| Crystal | Symmetry | Case | Method | Remark | Result |
|---|---|---|---|---|---|
| β-Al0.25In0.25Ga1.5O3/β-Al0.5Ga1.5O3 on β-In0.25Ga1.75O3(001) | - | - | an ML model of a dielectric-dependent hybrid with spin–orbit coupling | this method failed a lab check | CBO (β-Al0.5Ga1.5O3 relative to β-Al0.25In0.25Ga1.5O3) 0.3 eV |
| MgPtIn2 | Cmcm | (110) surface plane | ML-r²SCAN | - | adsorption energy E_ads of F at the r2SCAN level -1.8 eV |
| glassy La-doped Al2O3 (21 cation % La) | - | - | ML-r2SCAN+rVV10 | a learned potential made the glass | mass per unit volume 4.0 g/cm3 |
| Hf(0001)/4H-type SiC(11−20) interface | - | - | ML-r2SCAN+rVV10 | this method failed a lab check | ideal work of separation 4.1 J/m² |